# Values estimated by a neural network for real and hypothetical materials

[ML-r2SCAN+rVV10] Sr₂AuSb [Cc] (remark: without LO-TO splitting): top zone-centre optical mode = 135 cm⁻¹
[ML-r2SCAN+U] CsNb(C₂O₄)₂·2H₂O [C2/m] (remark: without LO-TO splitting): top zone-centre optical mode = 3428 cm⁻¹
[ML-r2SCAN] ordered BaHf₀.₇₅Ti₀.₂₅O₃ [Amm2] (remark: without LO-TO splitting): top zone-centre optical mode = 779 cm⁻¹
[ML-r2SCAN] BiScHfGeSe₆ [Pmn2₁] (remark: without LO-TO splitting): top zone-centre optical mode = 256 cm⁻¹
[ML-r2SCAN] Ca₂SeF₂ [P3̄m1] (remark: without LO-TO splitting): top zone-centre optical mode = 324 cm⁻¹
[ML-r2SCAN+rVV10] CsYS2 [R-3m] (remark: without LO-TO splitting): top zone-centre optical mode = 286 cm⁻¹
[ML-PBEsol+U] FeCu₂F₈ [C2] (remark: without LO-TO splitting): top zone-centre optical mode = 589 cm⁻¹
[ML-r2SCANh] CaYCuSe₃ [R3] (remark: without LO-TO splitting): top zone-centre optical mode = 222 cm⁻¹
[ML-r2SCAN+rVV10] NbAg₇AuS₇ [Pc] (remark: without LO-TO splitting): top zone-centre optical mode = 408 cm⁻¹
[ML-r2SCAN] TmAlGaF₉ [P6₃cm] (remark: without LO-TO splitting): top zone-centre optical mode = 725 cm⁻¹
[ML-r2SCANh] La₃AlO₆ [Cmc2₁] (remark: without LO-TO splitting): top zone-centre optical mode = 733 cm⁻¹
[ML-r2SCAN] CoAs₂S₂O₂ [Pnma] (remark: without LO-TO splitting): top zone-centre optical mode = 705 cm⁻¹
[ML-r2SCAN] CaZrTi₂HgO₈ [Pmn2₁] (remark: without LO-TO splitting): top zone-centre optical mode = 816 cm⁻¹
[ML-r2SCAN+U] Li₅Mn₂AlF₁₂ [P1̄] (remark: without LO-TO splitting): top zone-centre optical mode = 637 cm⁻¹
[ML-r2SCAN] La₄Zr₃O₁₂ [R3̄] (remark: without LO-TO splitting): top zone-centre optical mode = 702 cm⁻¹
[ML-r2SCAN+U] Na₅CoF₈ [Cmmm] (remark: without LO-TO splitting): top zone-centre optical mode = 511 cm⁻¹
[ML-r2SCAN+U] BaV(AlO3)2 [R-3] (remark: without LO-TO splitting): top zone-centre optical mode = 828 cm⁻¹
[ML-r2SCAN+rVV10] Sn2SeS [P21/c] (remark: without LO-TO splitting): top zone-centre optical mode = 261 cm⁻¹
[ML-r2SCAN+rVV10] TiCoAs [F-43m] (remark: without LO-TO splitting): top zone-centre optical mode = 291 cm⁻¹
[ML-r2SCAN0] Dy2Pu2O7 [Fd-3m] (remark: without LO-TO splitting): top zone-centre optical mode = 672 cm⁻¹
[ML-r2SCAN] InCu3BiTe3 [Amm2] (remark: without LO-TO splitting): top zone-centre optical mode = 185 cm⁻¹
[ML-r2SCAN] LaPO4 [Cmc21] (remark: without LO-TO splitting): top zone-centre optical mode = 1082 cm⁻¹
[ML-r2SCAN] Sr₂HCl₂F [P4̄m2] (remark: without LO-TO splitting): top zone-centre optical mode = 851 cm⁻¹
[ML-r2SCAN] KAuCd2 [Cmcm] (remark: without LO-TO splitting): top zone-centre optical mode = 145 cm⁻¹
[ML-r2SCAN+rVV10] ZrTi₂CuTe₃O₃ [P1̄] (remark: without LO-TO splitting): top zone-centre optical mode = 605 cm⁻¹
[ML-r2SCAN] Ac3AsO3 [C2/m] (remark: without LO-TO splitting): top zone-centre optical mode = 456 cm⁻¹
[ML-r2SCAN+U] PdSbAgF6 [C2] (remark: without LO-TO splitting): top zone-centre optical mode = 537 cm⁻¹
[ML-r2SCAN] Li₃PSe₄ [Pmn2₁] (remark: without LO-TO splitting): top zone-centre optical mode = 464 cm⁻¹
[ML-r2SCAN] LiAlTeSeO₈ [C2/m] (remark: without LO-TO splitting): top zone-centre optical mode = 896 cm⁻¹
[ML-r2SCAN] BiMgTaO₅ [Pbca] (remark: without LO-TO splitting): top zone-centre optical mode = 861 cm⁻¹
[ML-r2SCAN] PbSnO₄ [P2/c] (remark: without LO-TO splitting): top zone-centre optical mode = 698 cm⁻¹
[ML-r2SCAN+rVV10] Rb₆Sn₂S₇ [P2₁2₁2₁] (remark: without LO-TO splitting): top zone-centre optical mode = 370 cm⁻¹